amorphous LaTaO4 on monolayer MoS2 by ML-r²SCAN with hybrid band edges (remark: a learned potential made the glass; this method failed a lab check) => conduction band offset (insulator minus the semiconductor) 2.7 eV
a-La0.8B0.2O1.5/gallium nitride interface by ML-r²SCAN with hybrid band edges (remark: a learned potential made the glass; this method failed a lab check) => conduction band offset (insulator minus the semiconductor) 2.0 eV
Ba2Nb2O7 in Cmc21, F on O's site by ML-r²SCAN with HSE06 band edges (remark: further charges may be stable) => trap level Et − Ev (+/0) 3.7 eV
monoclinic Mn2Be2Zn3Ir in No. 6 by ML-r²SCAN => plasma frequency 3.6 eV